Surrogate-model predictions

compound; functional; remark; work of separation [J/m²]
titanium silicon carbide (0001) [P6_3/mmc]/boron subarsenide (0001) [R-3m]; surrogate r²SCAN+rVV10; this method failed a lab check: work of separation; 5.48
zirconium diselenide (0001) [P-3m1]/niobium pentoxide (001) [C2/c]; surrogate r²SCAN+rVV10; -; 0.21
NbIr(100) [P4/mmm]/barium stannate (100) [Pm-3m]; surrogate r²SCAN+rVV10; this method failed a lab check: work of separation; 3.05
R-3c Ni3C(01-12) on F-43m BN(111)A; surrogate r²SCAN+rVV10; this method failed a lab check: work of separation; 3.16